At the ML model of a dielectric-dependent hybrid+SOC level, Ba0.5Pb0.5Hf0.25Sn0.75O3/NaSbO3 on LaAl0.75Sc0.25O3(001) (remark: this method failed a lab check) shows a conduction band offset ΔEc (positive if lower in Ba0.5Pb0.5Hf0.25Sn0.75O3) of -1.69 eV.
According to ML-r2SCAN with HSE06 band edges, the Ni_{i} defect in NiGe2O5 (space group Cmcm) (under the most favorable growth conditions for the defect) (remark: further charges may be stable) has a formation energy for EF in the middle of the band gap of 0.97 eV.
According to an ML model of a dielectric-dependent hybrid+SOC, Sr0.5Pb0.5Ti0.75Ge0.25O3/Ba0.5Sr0.5ZrO3 on Ba0.5Sr0.5Zr0.75Hf0.25O3(001) (remark: this method failed a lab check) has a valence band offset ΔEv (positive if lower in Ba0.5Sr0.5ZrO3) of 1.19 eV.
At the ML-r2SCAN+rVV10 level, C3HI2NS (space group P21/c) shows a hole mass of 3.12 m₀.
According to ML-r2SCAN meta-GGA, amorphous Co–La–Ni alloy (86 at.% Co, 11 at.% La and 3 at.% Ni) (remark: a learned potential made the glass) has a formation energy E_f of 0.07 eV atom⁻¹.
According to an ML model of a dielectric-dependent hybrid+SOC, β-Al1.25In0.25Ga0.5O3/β-Al0.25Ga1.75O3 on β-Al1.25In0.5Ga0.25O3(−201) (remark: this method failed a lab check) has a conduction band offset ΔEc (positive if lower in β-Al1.25In0.25Ga0.5O3) of -0.61 eV.
At the ML-r2SCAN meta-GGA level, a-Ga-Sn-In-O (cation ratio Ga:Sn:In = 48:34:18) (remark: a learned potential made the glass) shows a total dielectric constant (electronic + ionic) of 13.6.
According to ML-r2SCAN meta-GGA, AlCdTm(11-20) (space group P-62m) has a γ_surf of 1.34 J m⁻².